Provenance: each value below was estimated by a machine-learned model emulating the named method, and none was calculated or measured. Some random noise has been added.

The table lists the ML-HSE06 pair dissociation energy (energy needed to split the neutral pair into isolated neutral defects) for the nearest-neighbour configuration of the Zr-on-Si substitution and a single Au interstitial in SiGe (F-43m) as 2.5 eV.
The ML-HSE06 data give the trap binding energy (last interstitial only, all species neutral, positive if trapped) for interstitial Zr bound to a dopant-vacancy complex of composition Bi2V in Ge as 1.7 eV.
The ML-HSE06 number for the incremental interstitial binding energy of the defect in germanium made by adding an extra Pd atom between lattice sites to the vacancy-centred SV cluster (remark: all defects neutral) is 2.74 eV.
Using ML-HSE06, we find that the capture energy (drop in energy on adding one neutral interstitial to the neutral cluster) for the defect in Si made by adding an interstitial Co atom to a vacancy decorated with one Ge on adjacent substitutional sites is about 4.0 eV.
Result for a layer of In(101) on a substrate of ZrC(001) (rock salt structure) with F at 1.08 monolayer coverage sandwiched between them (remark: this method has passed no lab check, and failed one on pairs that react), ML-r2SCAN+rVV10 level, relaxed separation work (lower of the values for leaving the impurity on the film or on the substrate): about 1.55 J/m².
Next is a complex of Ge on the Si sublattice and an interstitial Hf atom at nearest-neighbour separation in Si (Fd-3m), where ML-HSE06 puts the pair binding energy (energy of the isolated neutral defects minus that of the neutral pair) at 0.0 eV.
Q: What is the ML-r2SCAN energy of segregation (dopant at the optimal interface site minus dopant in the semiconductor) for interstitial Ti at the buried interface of ErAu-covered Si(111) (remark: an idealized interface)? A: -0.7 eV.
With the ML-r2SCAN+rVV10 functional, the separation energy per unit area (after relaxation, impurity kept on the side that minimizes the energy) for Li-ended γ-LiAlO2-type LiAlO2(101) coated with Pt(001), with 12.8 atoms of Cl per square nanometre at the boundary (remark: this method failed a lab check: a work of adhesion's change between two substrates) works out to 0.9 J/m2.
For the work of adhesion (energy per area to part the interface into relaxed surfaces, leaving the impurity where the energy is lower) for Au(001) on Fe2P-type Pd2Si(11-21) with F at an areal density of 3.8 nm^-2 trapped beneath the film (remark: this method has passed no lab check, and failed one on pairs that react), the ML-r2SCAN+rVV10 value is 1.6 J/m².
Entry for a layer of Bi(0001) on a substrate of B-ended HfB2(0001) (aluminium diboride structure) with an amount of P equivalent to 1.57 ML sandwiched between them (remark: this method has passed no lab check, and failed one on pairs that react): ML-r2SCAN+rVV10 relaxed work of separation (impurity left on the energetically preferred surface) = 0.8 J/m².
For S at an interstitial site immediately neighbouring one N atom in an interstitial position in In2O3 (Ia-3), we find the ML-HSE06 association energy (energy released on pairing, with all species neutral) to be about 3.63 eV.
ML-r2SCAN puts the relaxed film-substrate work of separation for caesium chloride-type RuSi(110) covered first with 1.4e15 Cr atoms per square centimetre and then with In(101) (remark: not checked against measurements) at about 3.0 J/m2.
For substitutional Zn placed at the amorphous Zr0.9Al0.1O1.95-on-Si(001) interface (remark: an idealized interface; a learned potential made the glass), we find the ML-r2SCAN solute segregation energy (energy with the dopant at its preferred interface site less that with it in the semiconductor) to be about 0.4 eV.
